Rb$_2$NaCu$_2$NiF$_{12}$ (Pbcn, #60) / ML-r2SCAN+U / mean electron mass 10.3 electron masses